# Learned estimates of DFT results

monoclinic ZrSnGe (space group P2_1/m), neutral vacant germanium site (Va(Ge)), Ge-rich / ML-r2SCAN meta-GGA / formation energy E_f: 1.2 eV
orthorhombic LaSc2N3(150) surface (space group Imm2) / ML-r2SCAN meta-GGA / surface energy σ: 1.1 J m⁻²
monoclinic K2La4O2Cl9 (space group P2_1/m) / ML-r2SCAN+rVV10 / hole effective mass mp*: 11 m₀
orthorhombic RuSb2(110)/cubic SrF2(111) junction / ML-r2SCAN+rVV10 with HSE06 band edges / valence band step from SrF2 to RuSb2: 4.9 eV